Learned estimates of DFT results (not first-principles results).

Within ML-r2SCAN, Mg3 O5 Sr2 (015) (Immm, No. 71) is found to have a valence band maximum below the vacuum level of 3.96 eV. Within ML-r2SCAN+rVV10, the PdTe$_2$–1L-TiS$_3$ interface is found to have an unrelaxed work of separation W$_{sep}$ of 0.32 J/m^2. Within ML-r2SCAN, Cu1 Hg1 Mn1 Nd1 Te4 (102) (I-4, No. 82) is found to have a surface energy of 0.32 J/m^2. Within an ML model of a learned potential, amorphous Sb44Ge23S33 is found to have a mass per unit volume of 4.75 g/cm3. amorphous GaO$_{0.103}$N$_{0.931}$ was studied in ML-r2SCAN+rVV10 (remark: a learned potential made the glass), where its ΔE$_{form}$ equals -0.80 eV per atom. Within ML-r2SCAN with HSE06 band edges, the H interstitial in SnF$_2$ (stannous fluoride) (I4mm, No. 107) (in the growth that favours it most) (remark: further charges may be stable) is found to have a midgap formation energy of 1.57 eV. Within ML-r2SCAN, amorphous Si$_{0.66}$Al$_{0.34}$O$_{1.156}$N$_{0.449}$ (remark: a learned potential made the glass) is found to have a predicted E$_g$ including tail states of 3.76 eV. Within ML-HSE06, KCu6RuO6 (Pm-3m) is found to have a predicted energy band gap of 1.13 eV.